ML-HSE predicts that PaBiO4 (I4_1/a, #88) has a predicted band gap of 3.9 eV.
ML-HSE gives RaGaF5 (C2221) a predicted band gap of 8.2 eV.
ML-HSE gives Au2NaVF6 (P21/m) a predicted band gap of 1.6 eV.
ML-HSE gives Tl2PtSiS4 (I4/mcm) a predicted band gap of 1.3 eV.
ML-HSE gives CoMoH5AuF4 (Fdd2) a predicted band gap of 3.1 eV.
ML-HSE gives VTi3Se6 (R-3, #148) a predicted band gap of 0.0 eV.
ML-HSE06+D3 predicts that Ra6(OH)S5Cl (P21/m) has a predicted band gap of 3.6 eV.
ML-HSE gives AlPbF5 (I4/m, #87) a predicted band gap of 6.8 eV.